# Predictions of a model fitted to DFT for known or invented materials

- Cu2NiAl in P4/mmm: ML-r²SCAN plasma energy 6.66 eV
- Nb6NiSr2 in P-62m: ML-r²SCAN plasma energy 3.00 eV
- BaMnC in P4/nmm: ML-r2SCAN+rVV10 plasma energy 2.16 eV
- Al4Re6O19 in I23: ML-r²SCAN plasma energy 0.75 eV
- ScZr3Pd2 in Pmc2_1: ML-r²SCAN plasma energy 2.32 eV
- Ni9RhPt2 in P4/mmm: ML-r²SCAN plasma energy 5.91 eV
- TiBe2Al3Fe2Sb4 in Cmmm: ML-r²SCAN plasma energy 2.12 eV
- La8CoIr5 in P2: ML-r²SCAN plasma energy 1.85 eV
- La2Ni9BRu2 in Amm2: ML-r²SCAN plasma energy 2.48 eV
- Y3Ni7Pd2 in R-3m: ML-r²SCAN plasma energy 2.72 eV
- Sn3O in P-31c: ML-r²SCAN plasma energy 3.11 eV
- Ni21Fe6Sb2 in Fm-3m: ML-r²SCAN plasma energy 3.84 eV